Q: What does ML-r2SCAN+D4 give for LaAlSi2S6 in R3?
A: The density is 3.0 g/cm³.

Q: What does ML-r2SCAN+U give for SrYMnCoO6 in R3?
A: The density is 6.0 g/cm³.

Task: estimate the ML-r2SCAN result for Pb3ScRu4O14 in C2.
Answer: density 7.9 g/cm³

Q: What does ML-r2SCANh give for NdHf2N3O in P63/mmc?
A: The density is 10 g/cm³.

Task: estimate the ML-HSE06 result for Cu2MgSiSe4 in P-42m.
Answer: density 4.6 g/cm³

Q: What does ML-r2SCAN+rVV10 give for Ba4NpSnTeCl10 in P-1?
A: The density is 4.2 g/cm³.

Q: What does ML-r2SCAN give for LaCu4P3 in P4/mmm?
A: The density is 6.4 g/cm³.

Task: estimate the ML-r2SCANh result for Ba4ZrAs4 in P-43m.
Answer: density 4.8 g/cm³